# Estimates from a network trained on simulations for known or invented materials (not first-principles results)

an ML model of a dielectric-dependent hybrid + spin-orbit coupling run on Sr0.5Pb0.5SnO3/PbZr0.25Ti0.75O3 heterojunction (substrate: GdScO3(001)) (remark: this method failed a lab check) finished: VBO (first layer − the second layer) = -0.42 eV
an ML model of a dielectric-dependent hybrid + spin-orbit coupling run on β-In0.25Ga1.75O3/β-AlIn0.5Ga0.5O3 heterojunction (substrate: β-Al1.5In0.25Ga0.25O3(001)) (remark: this method failed a lab check) finished: VBO (first layer − the second layer) = -0.05 eV
an ML model of a dielectric-dependent hybrid + spin-orbit coupling run on La0.5Y0.5Sc0.75Lu0.25O3/K0.5Na0.5NbO3 heterojunction (substrate: LaGaO3(001)) (remark: this method failed a lab check) finished: VBO (first layer − the second layer) = 0.32 eV
an ML model of a dielectric-dependent hybrid + spin-orbit coupling run on β-Al0.75In0.25GaO3/β-Al1.5Ga0.5O3 heterojunction (substrate: β-Al1.25Ga0.75O3(−201)) (remark: this method failed a lab check) finished: VBO (first layer − the second layer) = 0.53 eV